crystal  space group  case  theory  remark  transition level above valence band (+1/0) [eV]
Mg1 S6 Sc2 Ti1  R-3, #148  point defect Zr_Sc  ML-r²SCAN with HSE06 band edges  further charges may be stable  1.60
barium zincate  P3121, #152  point defect Al_Zn  ML-hybrid DFT (HSE06)  further charges may be stable  3.95
Ba6La3YSb8  P-1  Ba vacancy  ML-hybrid DFT (HSE06)  further charges may be stable  0.03
BiMg2FeO6  R3  Mg on Fe's site  ML-hybrid DFT (HSE06)  further charges may be stable  0.31
Mg2 P4 Si1 Sn1  I-4, #82  point defect Ge_Sn  ML-r²SCAN with HSE06 band edges  further charges may be stable  0.01
ScGaN2  I-42d  interstitial Ga  ML-hybrid DFT (HSE06)  further charges may be stable  3.49
F1 Lu1 O3 Se1  P21/m, #11  point defect H_i  ML-DD-RSH-CAM  further charges may be stable  4.17
Ge1 Si1 Te3  P-1, #2  point defect F_Te  ML-r²SCAN with HSE06 band edges  further charges may be stable  0.72